Approximate values from a learned model for known or invented materials (not calculations)

We ran ML-r2SCAN+rVV10 with HSE06 band edges on rock-salt NbN(100) deposited on InAs(110) (remark: this method failed a lab check) and found that its n-type Schottky barrier is -0.25 eV.

When Er(10-10) deposited on Be<sub>2</sub>C(111) is calculated with ML-r2SCAN+rVV10 with HSE06 band edges (remark: this method failed a lab check; 4f levels left out), the n-type Schottky barrier is 0.88 eV.

When Co<sub>2</sub>Si(001) deposited on InGaP<sub>2</sub>(100) [zincblende (110)] is calculated with ML-r2SCAN+rVV10 with HSE06 band edges (remark: this method failed a lab check), the n-type Schottky barrier is 0.76 eV.

When Cr(110) deposited on SrSi<sub>6</sub>N<sub>8</sub>(100) is calculated with ML-r2SCAN+rVV10 with HSE06 band edges (remark: this method failed a lab check), the n-type Schottky barrier is 1.59 eV.